| Compound | Symmetry | Method | ε″ (interband, 1.25 eV) |
|---|---|---|---|
| BaRh$_2$Sb$_2$ | P2$_1$/m | ML-DFT-r2SCAN | 22.2 |
| Y3P2S | P-3m1 | ML-DFT-r2SCAN | 0.69 |
| ordered Ce$_2$Ge$_{0.25}$Si$_{0.75}$O | R$\bar{3}$m | ML-DFT-r2SCAN | 18.0 |
| SnZn$_2$Zr | Fm$\bar{3}$m | ML-DFT-r2SCAN | 18.7 |